Rough figures, taken from calculations and perturbed at random

Task: estimate the approximate HSE06 result for Mg on Si's site next to interstitial Na in α-quartz SiO2.
Answer: binding energy for Mg_Si(-1) + Na_i(+1) → Mg_Si–Na_i(0) 1.8 eV

Task: estimate the approximate HSE06 result for a complex of As at a site normally held by Si and a single O interstitial at nearest-neighbour separation in diamond cubic Si (space group Fd-3m).
Answer: binding energy at E_F = mid-gap 0.36 eV

Task: estimate the approximate HSE06 result for a Be_Ga substitution next to Fe on the Ga site in β-Ga2O3 (space group C2/m).
Answer: ε(0/-1) − E_V 1.18 eV

Task: estimate the approximate HSE06 result for carbon at an oxygen site next to carbon in place of one oxygen atom in m-HfO2 (remark: a level of C_O–C_O may be missing).
Answer: +2/+1 ionization level above the VBM 3.23 eV

Task: estimate the approximate HSE06 result for the S_N-V_N complex in wurtzite AlN.
Answer: energy of the +3/+2 transition above the valence band top 0.72 eV

Task: estimate the approximate HSE06 result for an extra, interstitial hydrogen atom beside aluminum in place of one gallium atom in wurtzite GaN (space group P63mc).
Answer: ε(+1/-1) − E_V 2.97 eV

Task: estimate the approximate HSE06 result for a H_i interstitial beside the O vacancy in wurtzite ZnO (space group P63mc) (remark: the atom fills the vacancy).
Answer: transition level above valence band (+3/+1) 0.92 eV

Task: estimate the approximate HSE06 result for the first-neighbour pair formed by an extra H atom between lattice sites and the C-on-O substitution in bixbyite In2O3.
Answer: binding energy of the complex formed via C_O(+2) + H_i(+1) + 4 e⁻ → C_O–H_i(-1) 0.94 eV

Task: estimate the approximate HSE06 result for the B_C-H_i complex in diamond.
Answer: fixed-charge binding energy (q = 0) 2.76 eV

Task: estimate the approximate HSE06 result for Be interstitial [+2] in BN (zinc-blende).
Answer: migration enthalpy (in all three dimensions) 2.56 eV

Q: What does approximate HSE06 give for Mg in place of one Si atom beside substitutional Al on the Si sublattice in β-Si3N4?
A: The CBM-referenced depth of ε(0/-1) is 5.45 eV.

Task: estimate the approximate r2SCAN result for the Zn_Rh-V_Rh pair in fcc Rh.
Answer: diffusion barrier (in all three dimensions) 1.18 eV

Task: estimate the approximate HSE06 result for N on the O site next to a Si atom occupying a Hf site in HfZrO4 (space group Pc) (an ordered alloy) (remark: N_O–Si_Hf(+5) has rearranged away from the named sites; N_O–Si_Hf(+5) may not be converged; the host may rearrange around N_O(+5); N_O(+5) may not be converged).
Answer: association energy for N_O(+5) + Si_Hf(0) → N_O–Si_Hf(+5) 2.38 eV

Task: estimate the approximate HSE06 result for a complex of a N_O substitution and substitutional nitrogen on the oxygen sublattice in argutite (GeO2).
Answer: neutral complex dissociation energy -0.56 eV

Q: What does approximate r2SCAN give for Ge_int with charge +4 in α-Al2O3?
A: The kinetic barrier to long-range diffusion (in all three dimensions) is 3.32 eV.

Q: What does approximate HSE06 give for a nearest-neighbor pair of an O_i interstitial and zirconium on the lanthanum site in hexagonal La2O3?
A: The transition level above valence band (+1/-1) is 2.07 eV.

Task: estimate the approximate DFT-HSE06 result for a pair made of B incorporated on the Si sublattice and vanadium incorporated on the Si sublattice in 4H-silicon carbide (space group P63mc).
Answer: binding energy (energy released on pairing) for B_Si′ + vanadium_Si× -> (B_Si-vanadium_Si)′ 0.21 eV

Q: What does approximate HSE06 give for a nearest-neighbor pair of a vacancy on the W site and N substituting for S in 2H-WS2 (space group P63/mmc)?
A: The 0/-1 charge-state transition energy above the VBM is 0.16 eV.

Task: estimate the approximate HSE06 result for a nearest-neighbor pair of an O_i interstitial and an O interstitial in bixbyite Y2O3.
Answer: position of the 0/-2 level above the VBM 1.92 eV

Task: estimate the approximate HSE06 result for the Cl_O substitutional defect and substitutional Mg on the Zr site on neighbouring sites in monoclinic ZrO2 (space group P21/c).
Answer: complex binding energy for total charge -1 2.16 eV

Q: What does approximate HSE06 give for the N_O-V_Cu pair in Cu2O (space group Pn-3m) (remark: the host may rearrange around v_Cu(0))?
A: The neutral complex dissociation energy is -0.54 eV.

Task: estimate the approximate r2SCAN result for mobile interstitial Ru [+2] in SnO2 (rutile) (remark: At the highest saddle the closed shell isn't the lowest electronic state; If the spin changes on the way, to 2 unpaired electrons, the barrier in r2SCAN could be as low as 1.88 eV).
Answer: migration enthalpy (in all three dimensions) 2.68 eV

Q: What does approximate HSE06 give for Si on Ge moving with a neighbouring V_Ge carrying total charge -2 in germanium (unpaired electrons: 2) (remark: The lowest form has the vacancy as far from the guest as the definition allows, so they may repel, and be kept together only by the definition; At the lowest form or the saddle a carrier is only weakly bound, and spreads over much of the supercell; If the spin changes on the way, to 0 unpaired electrons, the barrier in r2SCAN could be as low as 0.39 eV; If the spin changes on the way, to 0 unpaired electrons, the barrier in HSE06 could be as low as 0.41 eV)?
A: The migration barrier (in all three dimensions) is 0.36 eV.

Task: estimate the approximate HSE06 result for a complex of Se on the S site and a vacant Mo site in 2H-MoS2 (space group P63/mmc).
Answer: position of the -1/-2 level above the VBM 0.68 eV